Machine-learning estimates, not calculations

film of fcc Th(110) on cubic BaZrO3(110); ML-predicted r2SCAN+rVV10 (remark: this method failed a lab check: work of separation); W_sep 1.59 J/m^2
film of CsCl-type TbZn(110) on C15 PrMg2(110); ML-predicted r2SCAN+rVV10; W_sep 2.29 J/m^2